Machine-learning estimates, not calculations

## ZnTe (space group F-43m), H in interstitial configuration in charge state -1, zinc-blende
ML-HSE06 results
migration energy: 0.86 eV

## zinc-blende CdTe, P on interstitial sites in the -1 charge state
ML-estimated HSE06 results
migration enthalpy: 0.82 eV